Surrogate-model predictions

hexagonal VB2(10-11)/orthorhombic FeSi2(110) junction by surrogate r²SCAN+rVV10 (remark: this method failed a lab check: work of separation) -> work of separation 3.03 J/m²
CoAl(110) in contact with tetragonal zirconia-structured ZrO2(001) by surrogate r²SCAN+rVV10 (remark: this method failed a lab check: a work of adhesion's change between two substrates) -> work of separation 1.35 J/m²
cubic SrMg(100)/cubic InAs(110) junction by surrogate r²SCAN+rVV10 (remark: this method failed a lab check: work of separation) -> work of separation 1.46 J/m²
hexagonal Ni3N(0001)/cubic SrF2(111) junction by surrogate r²SCAN+rVV10 (remark: this method failed a lab check: work of separation) -> work of separation 0.67 J/m²
rhombohedral PdCoO2(01-12)/SiC(110) (F-43m) junction by surrogate r²SCAN+rVV10 (remark: this method failed a lab check: work of separation) -> work of separation 2.66 J/m²
monoclinic AlGa3N4(010) [wurtzite (11-20)]/orthorhombic Bi2SiO5(100) junction by surrogate r²SCAN+rVV10 -> work of separation 2.56 J/m²
tetragonal WSi2(101)/hexagonal Ti(10-10) junction by surrogate r²SCAN+rVV10 -> work of separation 4.45 J/m²
P4/mmm PdHg(101) on Pmn21 AgCu2PS4(010) by surrogate r²SCAN+rVV10 (remark: this method failed a lab check: work of separation) -> work of separation 0.84 J/m²
P63/mmc Pt2Si3(0001) on R-3m RbPrSe2(10-14) by surrogate r²SCAN+rVV10 (remark: this method failed a lab check: work of separation) -> work of separation 0.91 J/m²
tetragonal PdHg(111)/orthorhombic PtGe2(110) junction by surrogate r²SCAN+rVV10 -> work of separation 2.25 J/m²
tetragonal Pt2Si(101)/cubic CaF2(110) junction by surrogate r²SCAN+rVV10 (remark: this method failed a lab check: work of separation) -> work of separation 0.45 J/m²
Pa-3 PtAs2(110) on P-4m2 InGaAs2(100) [zincblende (110)] by surrogate r²SCAN+rVV10 -> work of separation 1.5 J/m²
SiC(100) (F-43m)/cubic ScPtSb(110) junction by surrogate r²SCAN+rVV10 -> work of separation 3.73 J/m²
cubic Ti3AlC(100)/rhombohedral PdCoO2(01-12) junction by surrogate r²SCAN+rVV10 -> work of separation 3.56 J/m²
tetragonal TaNi2(001)/cubic Pr2O3(100) junction by surrogate r²SCAN+rVV10 (remark: this method failed a lab check: work of separation) -> work of separation 1.62 J/m²
tetragonal WSi2(001)/trigonal BaMg2As2(10-11) junction by surrogate r²SCAN+rVV10 (remark: this method failed a lab check: work of separation) -> work of separation 1.03 J/m²